Within an ML model of the study of adsorption in HSE06 (starting from r2SCAN's structures), the (0001) surface of ErOs2 in P63/mmc is found to have an E_ads(H) from HSE06 of -0.85 eV. A (001)-oriented surface of Cs3S8Sr3Ta in C2/m was studied in ML-RPBE, where its E_ads(S) from RPBE equals 0.17 eV. Within ML-RPBE, a (20-1)-oriented surface of As4O3S4Te2 in Pm is found to have an E_ads(H) from RPBE of 0.23 eV. Within an ML model of the study of adsorption in HSE06 (starting from r2SCAN's structures), a (0001)-oriented surface of PtRhTi in P63/mmc is found to have an OH adsorption energy (HSE06) of -0.25 eV.